At the ML-r²SCAN+U level, the (10-11) surface of ScNb3O6 (space group P63/mcm) shows a surface energy of 1.90 J m⁻².
At the ML-r²SCAN+rVV10 with HSE06 band edges level, La_Sb in LaSb (space group F-43m, #216) (remark: further charges may be stable) shows an acceptor ionization energy (0/-) of 1.11 eV.
At the ML-DFT-r2SCAN level, Er2C4O11 (space group P3m1) shows an enthalpy of formation of -2.23 eV atom⁻¹.
According to ML-DFT-r2SCAN, a ScRh contact on CdSe(000-1) has an interfacial energy σ of -0.08 J m⁻².
According to ML-r²SCAN+rVV10, bilayer In2Te5 (group 15) (remark: this method failed a lab check) has a work of separation of 0.283 J m⁻².
According to ML-DFT-r2SCAN, Zr3MgGa3 (space group Cmcm, #63) has a bulk modulus B0 of 107 GPa.
At the ML-DFT-r2SCAN level, the (100) surface of MnNi2Pt3 (space group Imm2, #44) shows a surface energy of 2.00 J m⁻².
At the ML-r²SCAN+rVV10 level, Pd(001) on Ta2Si(101) (CuAl2 structure) (remark: this method failed a lab check) shows a work of separation of 5.02 J m⁻².
According to ML-DFT-r2SCAN, crystalline HfPtC2 on amorphous ZrO2 (remark: a learned potential made the glass; this method failed a lab check) has an effective work function (EWF) of 4.21 eV.
According to ML-DFT-r2SCAN, the (001) surface of La2ScNi3Ge4 (space group P-4m2) has a surface energy of 1.38 J m⁻².
At the ML-DFT-HSE06 level, Mn3Sb2Se5S (space group P1, #1) shows a high-frequency dielectric constant ε∞ of 10.3.
According to ML-DFT-r2SCAN, Ca6Ti4Ir7Au11 (space group P4/mmm, #123) has a plasma frequency of 3.21 eV.
According to ML-DFT-HSE06, ordered Ga1.75Al0.25O3 (space group P-1, #2) has an enthalpy of formation of -2.11 eV atom⁻¹.
At the ML-r²SCAN with HSE06 band edges level, N_O in Ba2SnO4 (space group I4/mmm, #139) (remark: further charges may be stable) shows a trap level Et − Ev (+/0) of 1.17 eV.
At the ML-DD-RSH-CAM level, O_F in Ag2Zn3F8 (space group C2/m, #12) (remark: further charges may be stable) shows an acceptor ionization energy (0/-) of 3.89 eV.
At the ML-DFT-r2SCAN level, Ga6As3P2Te (space group C2/m) shows a plasma frequency of 3.07 eV.
At the ML-DFT-r2SCAN level, the (210) surface of Y2MgPd2 (space group P4/mbm) shows a work function of 3.42 eV.
At the ML-DFT-r2SCAN level, Sr2LaSc3O8 (space group R3m, #160) (T = 300 K) shows an isotopically pure κph of 3.5 W/(m·K).
At the ML-r²SCAN+rVV10 level, monolayer SnS2/NbN(100) shows an ideal work of separation (unrelaxed) of 2.91 J m⁻².
At the ML-r²SCAN+U level, AlMoO3 (space group C2/c, #15) shows an estimated band-gap energy of 3.48 eV.
At the ML-DFT-r2SCAN level, the (11-20) surface of TlZr2 (space group P6/mmm) shows a surface energy of 1.41 J m⁻².
According to ML-DFT-r2SCAN, the (20-25) surface of ScBe2Re4IrPt (space group R3m, #160) has a work function of 4.41 eV.
According to ML-DFT-r2SCAN, SrCrIrP2 (space group R-3m, #166) has a bulk modulus B0 of 95 GPa.
According to ML-r²SCAN with HSE06's shift, amorphous GeTeSe (atomic ratio Ge:Te:Se = 27:33:40) (remark: a learned potential made the glass; this method failed a lab check) has an estimated Tauc gap of 0.98 eV.
According to ML-r²SCAN+rVV10, monolayer SnS2 on Cu(111) has an ideal work of separation (unrelaxed) of 1.96 J m⁻².
According to ML-HSE06 + SOC, In0.5625Al0.4375As/InP on GaSb(001) (remark: this method failed a lab check) has a VBO (first layer relative to the second layer) of 0.15 eV.
According to an ML model of the study of adsorption in HSE06+D4 (starting from r²SCAN's structures), the (010) surface of KNiAsO4 (space group Cc, #9) has an adsorption energy of hydrogen from HSE06 with the D4 dispersion correction of -0.25 eV.
At the ML-r²SCAN+rVV10 level, Fd-3m LiZn(110) on Pbam PbZrO3(011) (remark: this method failed a lab check) shows a work of separation of 1.33 J m⁻².
According to ML-HSE06 + SOC, a GaAs/In0.1875Al0.75Ga0.0625As heterostructure, strained to InP (001) (remark: this method failed a lab check) has a VBO (first layer relative to the second layer) of 0.49 eV.
According to ML-r²SCAN+rVV10, a two-layer InGeS slab (remark: this method failed a lab check) has a work of separation of 0.258 J m⁻².
According to ML-DFT-r2SCAN, PdSnF6 (space group R-3) (remark: without LO-TO splitting) has a maximum zone-center phonon frequency (no LO-TO splitting) of 595 1/cm.
According to ML-r²SCAN+rVV10, amorphous Ge39Te16Ga21Se24 (remark: a learned potential made the glass) has a tensile modulus of 46.5 GPa.